At the ML-r2SCAN meta-GGA level, NaHoGeS4 [P21] shows a vibrational free energy F_vib at T = 298 K of -15 meV atom⁻¹.
According to ML-r²SCAN+U, K2FeAs2O7 [Pna21] has a vibrational free energy F_vib at T = 298 K of 27 meV atom⁻¹.